These calculated values have been blurred a little, so none is exact.

In approximate r²SCAN+rVV10 with HSE06 band edges, the VBO (Mo0.25W0.75Te2 relative to ZrSe2) associated with the 2D heterostructure ZrSe2/W0.75Mo0.25Te2 (remark: unreliable, as it has next to no gap; this method failed a lab check: barrier for holes) is 1.1 eV.
The short answer is that the approximate PBE0 transition level ε(+/0) measured from the VBM for the Ga–vacancy complex (Ga_In–Va_In) in bixbyite diindium trioxide (#206) (remark: the host may rearrange around Ga_In–v_In(+1)) is 1.0 eV.
Next is YOI on GaSe, where approximate r²SCAN+rVV10 with HSE06 band edges puts the CBO (YOI relative to GaSe) at about 0.70 eV.
For a hexagonal Zr5Si3(0001)/hexagonal Nb2GaC(0001) stack, the approximate r²SCAN+rVV10 work of separation (WoS) is 4.2 J/m².
The approximate HSE06 prediction for the transition level ε(0/3−) measured from the VBM of the F–Zr complex (F_O–Zr_Hf) in ferroelectric orthorhombic hafnium(IV) oxide (remark: some electrons of F_O–Zr_Hf(-3) may be the host's own) is about 5.95 eV.
The per-defect segregation energy that approximate LDA (VASP, on a learned potential's structure) assigns to the Ru(20-21) GB with O_i at site 1 and O_i at site 3 is -1.5 eV.
Based on approximate r²SCAN+rVV10 with HSE06 band edges, the CBO (MoTeS relative to HfSe2) for MoTeS on HfSe2 is estimated at -0.36 eV.
With exchange and correlation described by approximate r²SCAN, the highest saddle-point energy for solute jumps for vacancy-mediated Be diffusion on the Ga sublattice in β-gallium sesquioxide (#12, charge state -4) (remark: The guest and the vacancy have formal charges of one sign, so they may repel, and be kept together only by the definition) is 1.44 eV.
In the case of a Σ17(334) grain boundary in W with Cl in hole 1 and Cl in hole 3 and its tight atom taken out, the per-defect segregation energy from approximate r²SCAN (VASP, on a learned potential's structure, coarse mesh) is about -3.1 eV.
In this work, the solute-vacancy binding energy (positive = attractive) for vacancy-mediated Ti diffusion on the Ru sublattice in hcp elemental ruthenium (#194) at the approximate r²SCAN level is about 0.15 eV.
